# Neural-network predictions for possibly hypothetical materials (not simulated directly)

Ca1 I1 Te1 Tl1 (R3m) by ML-r2SCAN+rVV10 → enthalpy of formation -1.3 eV atom⁻¹
Ta5Ge2As (I4/mcm) by ML-r2SCAN → enthalpy of formation -0.4 eV atom⁻¹